Rough figures, taken from calculations and perturbed at random.

If approximate DFT-r2SCAN is used for Ta-vacancy-assisted migration of Ta-site Ni in bcc tantalum (#229), the resulting Ea for diffusion is about 3.79 eV.
The predicted Ea for diffusion for Cu-vacancy-assisted migration of Cu-site Ge in fcc copper (#225), using approximate DFT-r2SCAN, is 1.67 eV.
For reference, the approximate DFT-r2SCAN Ea for diffusion for Pd migration by the vacancy mechanism in Ru (P63/mmc, hcp, on Ru's site, paired with a vacancy of Ru) is 4.82 eV.
Turning to Ti-vacancy-assisted migration of Ti-site Pt in hcp titanium (#194), the approximate DFT-r2SCAN Ea for diffusion amounts to about 3.3 eV.
Going by approximate DFT-r2SCAN, the Ea for diffusion for Ru-vacancy-assisted migration of Ru-site Zn in hcp ruthenium (#194) should be about 5.00 eV.
For Ge migration by the vacancy mechanism in Ta (Im-3m, bcc, on Ta's site, paired with a vacancy of Ta), the approximate DFT-r2SCAN Ea for diffusion is about 3.92 eV.
Note on Cu-vacancy-assisted migration of Cu-site In in fcc copper (#225): Ea for diffusion with approximate DFT-r2SCAN is 1.70 eV.
For a system consisting of Nb-vacancy-assisted migration of Nb-site Ge in bcc niobium (#229), the approximate DFT-r2SCAN Ea for diffusion is about 3.09 eV.
If approximate DFT-r2SCAN is used for Ir-vacancy-assisted migration of Ir-site Au in fcc iridium (#225), the resulting Ea for diffusion is 4.38 eV.
